Estimates, from a fitted model

# ML-estimated Debye temperature [kelvin]; ML-estimated highest phonon frequency [cm⁻¹]; ML-estimated bulk modulus [GPa]
Y3AlPN, 407 474 100
B5Cs2H5O12, 288 2842 24
Ce7Ir2Te2, 162 167 53
Ag2OPt2Ti2, 247 422 190
Al3.25Ga9.75Co4, 396 370 110
CaNi2Sn, 280 240 80
SnAu2, 161 161 110
Au3In5Mn2, 174 162 76